junction between Pb0.5Ba0.5ZrO3 and Pb0.5Sr0.5HfO3, (001) orientation, at the in-plane lattice constant of KTaO3; an ML model of a dielectric-dependent hybrid with spin–orbit coupling (remark: this method failed a lab check); band offset VBM(Ba0.5Pb0.5ZrO3) − VBM(Sr0.5Pb0.5HfO3) -0.03 eV
Mg4NiPt in P4/mcc, no. 124; ML-r2SCAN; shear modulus 33.6 GPa
sodium gallate (NaGaO2) in R-3m, no. 166, Mn at the Ga position; ML-DD-RSH-CAM (remark: further charges may be stable); E(0/+) - E_VBM 2.95 eV
Sr3SbO in Pm-3m, no. 221, (110) facet; ML-r2SCAN; work function φ 2.75 eV